# ML estimates for known or invented materials

Crystal	Functional	Remark	Result
In$_{0.125}$Ga$_{0.875}$As$_{0.8125}$P$_{0.1875}$–Hg$_{0.25}$Zn$_{0.375}$Cd$_{0.1875}$Mg$_{0.1875}$Se heterointerface, strained to Al$_{0.25}$Ga$_{0.75}$P (110)	ML-HSE06+SOC	this method failed a lab check	valence-band offset (first layer minus the second layer) 0.6 eV
monolayer MoSi$_{2}$N$_{4}$ on an AuAl$_{2}$(111) electrode	ML-r2SCAN+rVV10 with HSE06 band edges	this method failed a lab check	Schottky barrier to the conduction band 0.4 eV